Surrogate-model predictions

R-3m YOF(01-12) on P-3m1 SnS2(0001)
functional: ML-predicted r2SCAN+rVV10
work of separation: 0.4 J/m²

Ti3InN(100) [Pm-3m]/LaOF(100) [P4/nmm]
functional: ML-predicted r2SCAN+rVV10
remark: this method failed a lab check: work of separation
work of separation: 1.27 J/m²

ScAl3(111) [Pm-3m]/ScAl3N4(010) [Cm] [wurtzite (11-20)]
functional: ML-predicted r2SCAN+rVV10
remark: this method failed a lab check: work of separation
work of separation: 1.8 J/m²

Fm-3m BaTe(100) on R-3m MgAl2Se4(0001)
functional: ML-predicted r2SCAN+rVV10
work of separation: 0.25 J/m²

Cu3Au(111) in contact with Ga-terminated 211 MAX-structured Ti2GaC(0001)
functional: ML-predicted r2SCAN+rVV10
remark: this method has passed no lab check, and failed one on pairs that react
work of separation: 2.85 J/m²

HfRu(110) [Pm-3m]/BaAg2(011) [Imma]
functional: ML-predicted r2SCAN+rVV10
work of separation: 1.97 J/m²

MnO2(100) [P4_2/mnm]/ZnCl2(010) [Pna2_1]
functional: ML-predicted r2SCAN+rVV10
work of separation: 0.69 J/m²

Fm-3m NdS(100) on Fm-3m Rb2TeCl6(110)
functional: ML-predicted r2SCAN+rVV10
remark: this method failed a lab check: work of separation
work of separation: 0.95 J/m²

Pm-3m YbPd(110) on I-42m Zr3GeO8(001)
functional: ML-predicted r2SCAN+rVV10
remark: this method failed a lab check: work of separation
work of separation: 2.09 J/m²

ZrO2(100) [P4_2/nmc]/NaAlF4(010) [Cmcm]
functional: ML-predicted r2SCAN+rVV10
work of separation: 1.31 J/m²

Mo(110) in contact with C(110) (diamond type)
functional: ML-predicted r2SCAN+rVV10
remark: this method failed its lab check
work of separation: 5.64 J/m²

Cu(001) in contact with tungsten carbide-structured MoC(10−10)
functional: ML-predicted r2SCAN+rVV10
remark: this method has passed no lab check, and failed one on pairs that react
work of separation: 3.77 J/m²

LiTl(110) [Pm-3m]/CsPbF3(110) [Pm-3m]
functional: ML-predicted r2SCAN+rVV10
remark: this method failed a lab check: work of separation
work of separation: 0.73 J/m²

TiAl(101) in contact with rutile-structured MgF2(101)
functional: ML-predicted r2SCAN+rVV10
remark: this method failed a lab check: a work of adhesion's change between two substrates
work of separation: 0.64 J/m²

Nb3Al2C(100) [P4_132]/AgInSe2(110) [I-42d]
functional: ML-predicted r2SCAN+rVV10
remark: this method failed a lab check: work of separation
work of separation: 2.02 J/m²

ThTe(110) [Pm-3m]/LaSeF(10-10) [P6_3/mmc]
functional: ML-predicted r2SCAN+rVV10
remark: this method failed a lab check: work of separation
work of separation: 1 J/m²

Tm(10-11) [P6_3/mmc]/Hf2Si(001) [I4/mcm]
functional: ML-predicted r2SCAN+rVV10
work of separation: 3.32 J/m²

MoO2(001) [P4_2/mnm]/Li2CeP2(0001) [P-3m1]
functional: ML-predicted r2SCAN+rVV10
remark: this method failed a lab check: work of separation
work of separation: 1.05 J/m²

Pm-3m MgAg(110) on P63/mmc Hf(10-10)
functional: ML-predicted r2SCAN+rVV10
work of separation: 2.5 J/m²

MgSe2(110) [Pa-3]/MgF2(110) [P4_2/mnm]
functional: ML-predicted r2SCAN+rVV10
work of separation: 1.09 J/m²

BaAu2O4(100) [I4_1/a]/MgGeN2(100) [Pna2_1]
functional: ML-predicted r2SCAN+rVV10
work of separation: 2.1 J/m²

P-62m Pd2Ge(10-10) on Pm-3m HoTl(110)
functional: ML-predicted r2SCAN+rVV10
work of separation: 2.81 J/m²

Ca(100) [Fm-3m]/RuO2(101) [P4_2/mnm]
functional: ML-predicted r2SCAN+rVV10
work of separation: 3.8 J/m²

P-3m1 ZrTe2(0001) on P-3m1 Nd2O3(01-11)
functional: ML-predicted r2SCAN+rVV10
remark: this method failed a lab check: work of separation
work of separation: 0.52 J/m²